Note: every value here is a machine-learned estimate of the named method's result; none was calculated or measured. Some random noise has been added.

Within the surrogate HSE06 approximation, the binding energy of the complex (isolated defects minus complex) for neutral defects for the Fe(Si)–Fe(i) complex in zinc-blende Si0.5Ge0.5 (alloy with ordered site occupancy) takes the value about 1.8 eV.
The entry for a vacancy whose nearest neighbours include one Sb and two As in Si (remark: all defects neutral) records the surrogate HSE06 overall binding energy as about 5.0 eV.
The entry for an extra Sc atom between lattice sites at the interface that SiGe(110) forms with Nb (bcc) (remark: an idealized interface) records the surrogate r²SCAN interface segregation energy as about -4.2 eV.
The bulk-to-interface transfer energy (dopant energy at the best interface site minus that in the semiconductor) that surrogate r²SCAN assigns to the N_Si substitutional defect at the interface between TiIr and Si(110) (remark: an idealized interface) is -2.3 eV.
System: the Pb(111)/B-terminated VB$_2$(0001) (aluminium diboride type) boundary decorated with B at 0.86 monolayer coverage (remark: not checked against measurements); functional: surrogate r²SCAN; interfacial work of separation: 0.91 J/m^2.
In surrogate r2SCAN+rVV10, the work of separation (relaxed separated slabs minus the joined interface, per unit area, with the impurity on its preferred side) associated with the Mg(0001)/LaB$_6$(111) (calcium hexaboride type) stack with N at a coverage of 1.00 ML between the layers (remark: this method has passed no lab check, and failed one on pairs that react) is 2.3 J/m^2.
For the copper–phosphorus complex (Cu_i–P_Zn) in cubic ZnS, the pairing energy for neutral pair from neutral constituents (energy released on pairing) expected from surrogate HSE06 is about 2.2 eV.
We consider Al in an interstitial position paired with Zr in an interstitial position (Alᵢ–Zrᵢ) in zinc blende GeSi (No. 216, ordered alloy), for which the surrogate HSE06 pairing energy (neutral defects, positive if bound) is 1.3 eV.
At the surrogate HSE06 level, the Eb (neutral defects, positive = bound) for Zn in an interstitial position adjacent to Pt in an interstitial position in diamond cubic elemental silicon is 0.70 eV.
In the case of MgAl$_2$O$_4$(001) (spinel type) coated with Pd(111), with Ti at an areal density of 9.2 nm^-2 at the boundary (remark: not checked against measurements), the relaxed work of adhesion from surrogate r²SCAN is 1.3 J/m^2.
